ZnSiP$_{2}$ (#122), phosphorus self-interstitial by ML-r2SCAN with HSE06 band edges (remark: further charges may be stable) -> (0/+) thermodynamic transition level above the valence band edge 1.01 eV
phosphorus-carbon-nitrogen-hydrogen glass (34 at.% P, 38 at.% C, 11 at.% N and 17 at.% H, mass density 2.721 g cm⁻³) by ML-r2SCAN (remark: a learned potential made the glass) -> static relative permittivity ε$_{r}$ 10.6
zirconium-tellurium-sulfur glass (8 at.% Zr, 87 at.% Te and 5 at.% S) by ML-r2SCAN+rVV10 (remark: a learned potential made the glass) -> material density 5.53 g/cm³
In solute in Cu at 400 K by ML-r2SCAN -> grain-boundary segregation free energy ΔG$_{seg}$ -0.58 eV
Sn$_{13}$H$_{25}$C$_{13}$N$_{6}$O$_{12}$ (#2) by ML-r2SCAN+rVV10 -> ΔE$_{f}$ -0.50 eV/atom
lead(001) on SrO-terminated strontium titanate (001) by ML-r2SCAN+rVV10 with HSE06 band edges -> φ$_{Bn}$ 1.38 eV
Y3Sc3Al14Ni4Pd4 (C2/m) by ML-r2SCAN+rVV10 -> predicted band gap 0.00 eV
dinickel silicide deposited on gallium nitride (10-10) by ML-r2SCAN with HSE06 band edges (remark: this method failed a lab check) -> φ$_{Bn}$ 0.95 eV
titanium-silicon-selenium glass (31 at.% Ti, 23 at.% Si and 46 at.% Se) by ML-r2SCAN with HSE06's shift (remark: a learned potential made the glass; this method failed a lab check) -> predicted Tauc bandgap E$_{g}$ 1.93 eV
ThSiS4 (I41/acd) by ML-r2SCAN+rVV10 -> incompressibility 59 GPa
SrSi$_{7}$P$_{10}$ (#1), T/K = 300 by ML-r2SCAN -> lattice thermal conductivity without isotope scattering 1.99 W m⁻¹ K⁻¹
BaLa12O19 (P63mc) by ML-r2SCAN -> ε$_{s}$ 22.6
gallium arsenide/MgS$_{1-x}$Se$_{x}$ (x = 0.5625) heterojunction, (001) orientation, at the in-plane lattice constant of GaAs by ML-HSE06 + spin-orbit coupling (remark: this method failed a lab check) -> E$_{c}$(MgS$_{0.4375}$Se$_{0.5625}$) - E$_{c}$(GaAs) 0.43 eV
SbNb/amorphous hafnium oxide gate stack by ML-r2SCAN (remark: a learned potential made the glass) -> work per unit area to separate the interface without relaxation 0.42 J m⁻²
La$_{2}$O$_{3}$ (#43), oxygen vacancy by ML-HSE06 (remark: further charges may be stable) -> (−/0) thermodynamic transition level above the valence band edge 4.58 eV
Al$_{28}$Si$_{12.6}$O$_{44}$N$_{15.5}$ glass by an ML model of a learned potential -> mass density ρ$_{m}$ 2.86 g/cm³
CsIn(HPO$_{4}$)$_{2}$ (#14) by ML-PBEsol+U (remark: without LO-TO splitting) -> top zone-centre optical mode 2923 1/cm
Al-B-Si-Ge-O glass (cation ratio Al:B:Si:Ge = 67:15:12:6) by ML-r2SCAN (remark: a learned potential made the glass) -> static relative permittivity ε$_{r}$ 7.22
Ga$_{5}$SbSi$_{3}$O$_{15}$ (#11) by ML-HSEsol -> predicted band gap 4.44 eV
TaNbTe5 (Cmcm) by ML-r2SCAN+rVV10 -> intraband plasma frequency 2.20 eV
TiSi$_{2}$As$_{2}$O$_{11}$ (#7) by ML-r2SCAN+U and HSE06 -> ε$_{s}$ 6.8
SrZnOTe (Pnma), (013) surface, from the bulk band edges by ML-HSE06 -> E$_{vac}$ − E$_{VBM}$ 5.08 eV
Fe2Se3 (R-3m), Fe and Se on each other's sites, charge: 0 by ML-r2SCAN+rVV10 -> close anti-site pair energy 3.46 eV
Dy4Cu3Ir (Pmm2) by ML-r2SCAN -> incompressibility 82 GPa
PbCu$_{2}$(SeO$_{3}$)$_{2}$I$_{2}$ (#63) by ML-r2SCAN -> electron effective mass m* 2.19 m0
Rb$_{2}$PbGeBr$_{6}$ (#14) by ML-r2SCAN+rVV10 -> electron effective mass m* 0.32 m0
Y$_{6}$NiPd$_{2}$ (#14) by ML-PBEsol + spin-orbit coupling -> bulk resistivity at room temperature 228 μΩ·cm
wesselsite (SrCuSi$_{4}$O$_{10}$), (001) surface plane, from the bulk band edges by ML-HSE06 -> E$_{vac}$ − E$_{VBM}$ 5.38 eV
BeSi$_{5}$As$_{2}$ (#115) by ML-r2SCAN -> incompressibility 89 GPa
Ba2MgAg (Amm2), (010) surface by ML-r2SCAN -> workfunction 2.36 eV
Sr6Ga4Co2Pd3Pt15 (Pmn21) by ML-r2SCAN -> intraband plasma frequency 2.42 eV
indium phosphide covered by amorphous TbO$_{0.91}$N$_{0.39}$ by ML-r2SCAN with hybrid band edges (remark: a learned potential made the glass; this method failed a lab check; 4f levels left out) -> electron injection barrier 1.59 eV